Surrogate-model predictions

polar orthorhombic HfO2, 1NN complex of interstitial O with I on the O sublattice | surrogate HSE06 | pair binding energy for a Fermi level at the host's own trapped hole's level: 0.21 eV
silicon, Ga on the Si sublattice directly beside Ag substituting for Si | surrogate HSE06 | energy gain upon Ag_Si(+1) + Ga_Si(-1) → Ag_Si–Ga_Si(0): 1.16 eV